Surrogate-model predictions

formula, space group, system, functional, result
α-aluminum(III) oxide, -, lithium substituting for aluminum next to gallium substituting for aluminum, ML-estimated HSE06, binding energy of the complex (positive means attraction) for Ga_Al× + Li_Al• ⇌ (Ga_Al-Li_Al)• 0.05 eV
monoclinic HfO2, P21/c, vacancy of Hf next to interstitial Mn, ML-estimated HSE06, binding energy of the complex (positive means attraction) for Vac_Hf′′′′ + Mn_i× ⇌ (Vac_Hf-Mn_i)′′′′ 1.72 eV